Rough figures, taken from calculations and perturbed at random

Crystal; Symmetry; Case; Method; Remark; Result
diamond; -; complex of a Ge atom occupying a C site and Ge on the C site; approximate HSE06; -; complex binding energy, Ge_C(0) + Ge_C(0) + h⁺ → Ge_C–Ge_C(+1) -1.89 eV
wurtzite GaN; -; interstitial H paired with the H interstitial at nearest-neighbour distance; approximate HSE06; -; charge-neutral pair binding energy 2.97 eV
wurtzite AlN; P63mc; first-neighbour pair formed by Ge on the Al sublattice and substitutional Ca on the Al site; approximate HSE06; -; binding energy (Fermi level at the valence band's top) -0.19 eV
zinc-blende InP; F-43m; P atom occupying an In site paired with substitutional Se on the P sublattice; approximate HSE06; -; pair binding energy (P_In(0) + Se_P(+1) → P_In–Se_P(+1)) 0.58 eV
4H-SiC; -; nearest-neighbor pair of a V_Si vacancy and Sc replacing a Si atom; approximate HSE06; "Sc_Si–v_Si(0) can rearrange into a lower defect; the host may rearrange around Sc_Si–v_Si(0); Sc_Si–v_Si can rearrange into a lower defect; v_Si can rearrange into a lower defect"; pair binding energy (Sc_Si(0) + v_Si(0) → Sc_Si–v_Si(0)) 0.78 eV
Si2N2O; Cmc21; Al_Si-V_O pair; approximate HSE06; -; complex binding energy, Al_Si(-1) + v_O(+2) → Al_Si–v_O(+1) 1.92 eV
wurtzite ZnO; -; V_O-H_i pair; approximate HSE06; the atom fills the vacancy; binding energy of the neutral pair 0.77 eV
h-BN; P63/mmc; C_N substitutional defect immediately neighbouring a vacancy left by a missing B atom; approximate HSE06; "C_N–v_B(+2) can rearrange into a lower defect; C_N–v_B can rearrange into a lower defect; v_B can rearrange into a lower defect"; binding energy of the complex formed via C_N(+1) + v_B(0) + h⁺ → C_N–v_B(+2) 7.29 eV
Si-I; -; nearest-neighbour configuration of an extra F atom between lattice sites and substitutional Ge on the Si site; approximate HSE06; -; binding energy (positive if they attract) (between neutral defects) -0.01 eV
rutile SnO2; -; oxygen vacancy paired with interstitial hydrogen; approximate HSE06; the atom fills the vacancy; fixed-charge binding energy (q = +1) 0.51 eV
α-quartz SiO2; -; Al on the Si sublattice directly beside the Ga_Si substitutional defect; approximate HSE06; the host may rearrange around Al_Si–Ga_Si(+1); energy gain upon Al_Si(+1) + Ga_Si(0) → Al_Si–Ga_Si(+1) 0.63 eV
crystalline InGaZnO4, with Ga and Zn ordered in rows; -; Al_Ga-Si_Ga complex; approximate HSE06; -; binding energy (positive if they attract) (between neutral defects) 0.09 eV
baddeleyite-type HfO2; -; Sr replacing a Hf atom next to Sr on the Hf site; approximate HSE06; "the host may rearrange around Sr_Hf–Sr_Hf(-2); the host may rearrange around Sr_Hf(0)"; binding energy of the complex formed via Sr_Hf(-2) + Sr_Hf(0) → Sr_Hf–Sr_Hf(-2) 1.2 eV
α-quartz GeO2; P3121; Hf replacing a Ge atom next to a Si_Ge substitution; approximate HSE06; -; energy lowering upon pairing, Hf_Ge(+1) + Si_Ge(0) → Hf_Ge–Si_Ge(+1) -0.03 eV
monoclinic Ga2O3; -; complex of C on the O sublattice and the C_O substitutional defect at nearest-neighbour separation; approximate HSE06; -; binding energy of the pair in charge state -1 3 eV
α-Al2O3; -; substitutional Mg on the Al site directly beside substitutional Ga on the Al site; approximate HSE06; -; neutral binding energy -0.05 eV
bixbyite Y2O3; -; fluorine substituting for oxygen paired with an oxygen vacancy; approximate HSE06; -; binding energy, neutral complex from neutral partners 0.33 eV
tetragonal SrTiO3; I4/mcm; Nb on the Ti sublattice and the Sr monovacancy side by side; approximate HSE06; "sensitive to the host's soft mode; the perfect host can distort, which the reference lacks"; complex binding energy with E_F at the conduction band's bottom -0.17 eV
anatase (TiO2); -; one F atom in place of a host O atom immediately neighbouring Y on the Ti sublattice; approximate HSE06; -; binding energy (Fermi level at mid-gap) 0.33 eV
zinc-blende SiGe; F-43m; interstitial oxygen beside substitutional antimony on the silicon sublattice, an ordered alloy; approximate HSE06; -; binding energy of the complex formed via Sb_Si(+1) + O_i(0) → Sb_Si–O_i(+1) -0.06 eV
β-Si3N4; -; silicon substituting for nitrogen beside magnesium at a silicon site; approximate HSE06; -; fixed-charge binding energy for Mg_Si(-2) + Si_N(+1) → Mg_Si–Si_N(-1) 0.69 eV
bulk 2H-MoS2; -; C substituting for S next to C replacing a S atom; approximate HSE06; -; binding energy (positive if they attract) (C_S(-1) + C_S(-1) → C_S–C_S(-2)) 0.6 eV
bixbyite In2O3; Ia-3; nearest-neighbor pair of a hydrogen atom at an interstitial site and a hydrogen interstitial; approximate HSE06; -; neutral binding energy -0.07 eV
hexagonal La2O3; -; Ge substituting for La and one Hf atom in place of a host La atom on neighbouring sites; approximate HSE06; the host may rearrange around Ge_La–Hf_La(-2); binding energy of the complex formed via Ge_La(-3) + Hf_La(+1) → Ge_La–Hf_La(-2) 0.56 eV
Hf0.5Zr0.5O2 in hafnia's polar orthorhombic form, with Hf and Zr in alternate (001) planes; -; La on Zr's site next to Sr on Hf's site; approximate HSE06; -; binding energy of the pair in charge state -3 0.04 eV
monoclinic ZrO2; P21/c; 1NN complex of the Nb_Zr substitutional defect with one H atom in an interstitial position; approximate HSE06; -; binding energy (positive if they attract) (Nb_Zr(-1) + H_i(-1) → Nb_Zr–H_i(-2)) -0.06 eV
zinc-blende GaAs; -; Si on As's site next to Si on Ga's site; approximate HSE06; -; binding energy (positive if they attract) (Fermi level at the conduction band's bottom) 0.83 eV
α-Ge; -; Ga on Ge's site next to a vacancy of Ge; approximate HSE06; -; stabilization energy of the pair in Ga_Ge(-1) + v_Ge(0) → Ga_Ge–v_Ge(-1) 0.91 eV
ZrSiO4; I41/amd; nearest-neighbor pair of a H atom at an interstitial site and a missing Zr atom; approximate HSE06; "the host may rearrange around v_Zr–H_i(+1); the host may rearrange around v_Zr(0)"; binding energy (positive if they attract) (v_Zr(0) + H_i(+1) → v_Zr–H_i(+1)) 1.86 eV
cubic Sc2O3; Ia-3; silicon on the scandium site next to zirconium on the scandium site; approximate HSE06; -; binding energy (positive if they attract) (Si_Sc(+1) + Zr_Sc(0) → Si_Sc–Zr_Sc(+1)) 0.1 eV
zinc-blende ZnTe; -; vacancy of Te next to a vacancy of Zn; approximate HSE06; v_Te can rearrange into a lower defect; binding energy with the Fermi level at the conduction band's bottom 0.74 eV
2H-WS2; P63/mmc; C on S's site next to C on S's site; approximate HSE06; -; binding energy in the neutral charge state 1.03 eV